# Neural-network predictions for materials that may not exist

When the (131) surface of Sc2Zr3N6 (C2/m) is calculated with ML-r²SCAN, the ionization energy is 4.15 eV.
We ran ML-r2SCAN+U+rVV10 on a (100)-oriented surface of FeB4O7 (P21/m) and found that its ionization energy is 5.58 eV.
When a (001)-oriented surface of AgGaSiTe4 (I-4) is calculated with ML-r2SCAN+rVV10, the ionization energy is 5.31 eV.
We ran ML-r²SCAN on the (110) surface of Rb2SnF6 (Fm-3m) and found that its ionization energy is 9.18 eV.
When a (010)-oriented surface of CsGaOBr2 (Pbcm) is calculated with ML-r²SCAN, the ionization energy is 6.46 eV.
We ran ML-r²SCAN on a (10-14)-oriented surface of La2MgPbO6 (R-3) and found that its ionization energy is 6.11 eV.
When a (001)-oriented surface of AgAl2AsSe2 (I-4m2) is calculated with ML-r2SCAN+rVV10, the ionization energy is 5.16 eV.
We ran ML-r²SCAN on a (010)-oriented surface of SnMo2O8 (P2/c) and found that its ionization energy is 8.98 eV.
When a (001)-oriented surface of TlInSiO4 (Pnma) is calculated with ML-r²SCAN, the ionization energy is 5.88 eV.
When a (010)-oriented surface of Li2AgP4O12 (P-1) is calculated with ML-r²SCAN, the ionization energy is 7.91 eV.
We ran ML-r²SCAN on a (111)-oriented surface of La3TaO7 (C2221) and found that its ionization energy is 5.82 eV.
We ran ML-r2SCAN+rVV10 on a (120)-oriented surface of Ag2CuAsSe2S2 (Pmn21) and found that its ionization energy is 5.28 eV.
We ran ML-r²SCAN on a (001)-oriented surface of Si3GeO8 (Immm) and found that its ionization energy is 8.04 eV.
When a (121)-oriented surface of Ag8Zn15Ga8SnS32 (I-4) is calculated with ML-r²SCAN, the ionization energy is 5.54 eV.
We ran ML-r2SCAN+rVV10 on a (11-1)-oriented surface of SrMg8Hg3S12 (P1) and found that its ionization energy is 6.06 eV.
We ran ML-r2SCAN+rVV10 on a (110)-oriented surface of Cs2LiBiTe3 (P213) and found that its ionization energy is 4.44 eV.
When a (0001)-oriented surface of CaTiO3 (R-3) is calculated with ML-r²SCAN, the ionization energy is 3.99 eV.
When a (001)-oriented surface of GaHfF7 (Fddd) is calculated with ML-r2SCAN+rVV10, the ionization energy is 10.27 eV.
When a (110)-oriented surface of CuSi2C5S3N6 (P-4) is calculated with ML-r2SCAN+rVV10, the ionization energy is 7.07 eV.
We ran ML-r2SCAN+U on a (10-10)-oriented surface of Mg2Ni3O8 (P63mc) and found that its ionization energy is 6.74 eV.
We ran ML-r²SCAN on a (0001)-oriented surface of Rb3AgMo2O8 (P-3m1) and found that its ionization energy is 5.07 eV.
We ran ML-r²SCAN on a (30-1)-oriented surface of V3Ag4Bi2O11 (C2) and found that its ionization energy is 4.59 eV.
When the (110) surface of Be2SeTe (I-42d) is calculated with ML-r²SCAN, the ionization energy is 5.84 eV.
We ran ML-r2SCAN+U on a (211)-oriented surface of HfF4 (I213) and found that its ionization energy is 10.16 eV.
When a (001)-oriented surface of CaGd2SnTe5 (P4/nbm) is calculated with ML-r2SCAN+rVV10, the ionization energy is 4.82 eV.
We ran ML-r²SCAN on the (061) surface of CuSc2O4 (Cmcm) and found that its ionization energy is 5.49 eV.
We ran ML-r2SCAN+rVV10 on a (103)-oriented surface of Rb3BiTe4 (Pnma) and found that its ionization energy is 4.16 eV.
We ran ML-r²SCAN on a (100)-oriented surface of Sr2Al5GaS11 (Ima2) and found that its ionization energy is 5.89 eV.
When the (33-1) surface of CdGeSbP (Cc) is calculated with ML-r2SCAN+rVV10, the ionization energy is 5.00 eV.
We ran ML-r²SCAN on a (100)-oriented surface of ZnIn2O4 (Fd-3m) and found that its ionization energy is 6.00 eV.
When a (110)-oriented surface of CuGaSe2 (I-42d) is calculated with ML-r2SCAN+rVV10, the ionization energy is 5.27 eV.
We ran ML-r²SCAN on a (0001)-oriented surface of PrClF2 (R-3m) (remark: 4f levels left out) and found that its ionization energy is 8.77 eV.